| formula | space group | functional | predicted VBM–CBM gap [eV] |
|---|---|---|---|
| orthorhombic YbGaSe3 (ytterbium gallium selenide) | Cmcm | ML-r²SCAN+rVV10 | 0.00 |
| tetragonal La2Rh2InTe (lanthanum rhodium indium telluride) | I-42d | ML-r2SCAN | 0.00 |
| monoclinic Sc-Co-Pt compound Sc3CoPt | P21/c | ML-r2SCAN | 0.00 |
| trigonal La-Cu-Mg compound La3Cu2Mg | P-3m1 | ML-r2SCAN | 0.00 |